Predictions of a model fitted to DFT for possibly hypothetical materials:

compound	space group	case	theory	result
Nd2Fe2In	Cmmm	(010) surface	ML-RPBE	E_ads(H) from RPBE -0.56 eV
Lu3Mg3Ga7Sn7	P-6m2	(11-20) surface	ML-RPBE	RPBE adsorption energy of CH3 0.51 eV
Ba2CuP	P63/mmc	(10-10) surface	ML-RPBE	E_ads(N) from RPBE 0.08 eV
YNi8P2(120)	C2/m, #12	-	ML-RPBE	E_ads(S) from RPBE -2.18 eV
Sc2AgZn5	Cmcm	(132) surface	an ML model of the study of adsorption in HSE06 (starting from r2SCAN's structures)	S adsorption energy (HSE06) -2.68 eV
La2Cu3Zn5(112)	P-4m2, #115	-	ML-r²SCAN	r²SCAN adsorption energy of CO -1.24 eV
ScRh2In(110)	Fm-3m, #225	-	an ML model of the study of adsorption in HSE06+D4 (starting from r2SCAN's structures)	E_ads(H) from HSE06+D4 -0.99 eV
MnFe3N4(001)	P-4m2, #115	-	an ML model of the study of adsorption in HSE06 (starting from r2SCAN's structures)	E_ads of CO (HSE06) -0.84 eV
V2W3Mo2(010)	C2/m, #12	-	ML-r²SCAN	E_ads(N) from r2SCAN -2.46 eV
Mo3TiC4(100)	Pm-3m, #221	-	an ML model of the study of adsorption in HSE06 (starting from r2SCAN+rVV10's structures)	H adsorption energy (HSE06) -0.10 eV
MgPd2Al(001)	P4/mmm, #123	-	ML-RPBE	E_ads(H) from RPBE -0.19 eV
TcTi3	P63/mmc	(0001) surface	ML-r²SCAN	E_ads(F) from r2SCAN -2.79 eV
CaCo2As2(001)	I4/mmm, #139	-	ML-RPBE	E_ads(N) from RPBE 0.37 eV
BaIrGa3(110)	Cmcm, #63	-	an ML model of the study of adsorption in HSE06 (starting from r2SCAN's structures)	S adsorption energy (HSE06) -1.63 eV
PtAlSi(100)	F-43m, #216	-	ML-RPBE	RPBE adsorption energy of CO -0.64 eV
La3Cu4Sn4(121)	Immm, #71	-	ML-RPBE	E_ads(C) from RPBE 3.04 eV
Cu15O8(0001)	R-3m, #166	-	ML-RPBE	E_ads(O) from RPBE 1.99 eV
LaSc2Ni9(0001)	R-3m, #166	-	ML-r²SCAN	E_ads(O) from r2SCAN -1.46 eV
Rb3Ag3As2(01-18)	R-3m, #166	-	ML-r²SCAN	r²SCAN adsorption energy of CO -0.48 eV
TiV2Al6(10-10)	P-62m, #189	-	ML-RPBE	E_ads(O) from RPBE -1.75 eV
BiRhAsO(11-20)	P31m, #157	-	an ML model of the study of adsorption in HSE06+D4 (starting from r2SCAN's structures)	E_ads(H) from HSE06+D4 -0.53 eV
TiAgZn	P4/nmm	(001) surface	ML-RPBE	E_ads(C) from RPBE 3.77 eV
Sc3Co2Cu(103)	P4/mmm, #123	-	ML-r²SCAN	E_ads(F) from r2SCAN -2.84 eV
Sr2Cu6P5(105)	I4/mmm, #139	-	ML-RPBE	E_ads(H) from RPBE -0.09 eV